Estimates from a network trained on simulations for real and hypothetical materials.

Task: estimate the ML-r2SCAN shifted to the HSE06 gap result for Zn2RhSbO6 (P21/c).
Answer: refractive index at 589 nm 2.37

Task: estimate the ML-r2SCAN+rVV10 shifted to the HSE06 gap result for Pb2I3Cl3 (P-1).
Answer: refractive index at 589 nm 2.61

Task: estimate the ML-r2SCAN shifted to the HSE06 gap + SOC result for LiBi3O2(PO4)2 (P1).
Answer: refractive index at 589 nm 2.08

Q: What does ML-r2SCAN shifted to the HSE06 gap give for AgCuF6 (P-1)?
A: The refractive index at 589 nm is 2.90.

Task: estimate the ML-r2SCAN+rVV10 shifted to the HSE06 gap result for K3Rb3Bi4Cl18 (P1).
Answer: refractive index at 589 nm 1.93

Q: What does ML-r2SCAN+U shifted to the HSE06 gap give for Ga2MoMnO6 (R3)?
A: The refractive index at 589 nm is 2.40.

Q: What does ML-r2SCAN+rVV10 shifted to the HSE06 gap give for In6IrI10 (P42/mnm)?
A: The refractive index at 589 nm is 2.89.

Q: What does ML-r2SCAN+rVV10 shifted to the HSE06 gap give for CuP15 (P-1)?
A: The refractive index at 589 nm is 3.89.